ML estimates for real and hypothetical materials (not simulated directly)

crystal; space group; system; method; result
Sr(OH)Br·4H₂O; P1̄, triclinic; -; ML-r2SCAN+rVV10; m*_DOS,h 8 m0
YSnSe; I4/mmm, tetragonal; -; ML-r2SCAN+rVV10; figure of merit ρ_0λ 17 ×10⁻¹⁶ Ω m²
MgVZn₂Cd₂Cl₈; P4₁22, tetragonal; -; ML-DFT (r2SCAN); maximum local moment m_max 2.5 μ_B
LaMgMnSn₂; I4̄m2, tetragonal; -; ML-DFT (r2SCAN); minimum unscreened ħω_p over polarizations 2.7 eV
Cu₂CdSiSe₂S₂; Fmm2, orthorhombic; -; ML-DFT (r2SCAN); zone-center wavenumber ν_LO of the highest longitudinal mode 493 cm-1
Ca₃RuAs₃; Cmce, orthorhombic; -; ML-DFT (r2SCAN); magnitude of the spin polarisation of the Fermi-level density of states 3 %
ordered Ti₀.₅Hf₀.₅O₂; I4₁md, tetragonal; -; ML-DFT (r2SCAN); phonon contribution to the Helmholtz free energy (T = 1000 K) -212 meV/atom
ordered CsRb₀.₅Li₀.₅O; P4₂/mnm, tetragonal; -; ML-r2SCAN+rVV10; spin-orbit-corrected formation energy per atom -1.3 eV atom⁻¹
AgBSeS; Cc, monoclinic; calculated at 300 K; ML-DFT (r2SCAN); 50% quantile of the κ_L-weighted phonon frequency distribution 50 cm-1
CrThN₂; P4/nmm, tetragonal; -; ML-DFT (r2SCAN); spin polarization ratio at the Fermi level 5 %
Sr₂RhIrSi₂; P4̄m2, tetragonal; -; ML-r2SCAN+rVV10; ρ × λ (worst axis) 27 ×10⁻¹⁶ Ω m²
ordered CsTl₂InI₂.₄Cl₃.₆; Cm, monoclinic; -; ML-r2SCAN+SOC; spin-splitting parameter α of the conduction band 0.209 eV Å